Machine-learning estimates, not calculations

formula & symmetry & case & method & result \\
\hline
InGaZnO4 & P2/m & complex of Ca on the Ga site and Si replacing an In atom, an ordered alloy & ML-estimated HSE06 & fixed-charge binding energy (q = +1) 0.59 eV \\
β-Si3N4 & - & K at a site normally held by Si directly beside the Cr_i defect & estimated HSE06 & pair binding energy (K_Si(-1) + Cr_i(+2) → K_Si–Cr_i(+1)) 3.14 eV \\